Approximate values from a learned model for known or invented materials (not first-principles results)

compound  space group  method  E_vac − EF [eV]
MgZnFeO4(110) slab  Imma  ML-r2SCAN  5.11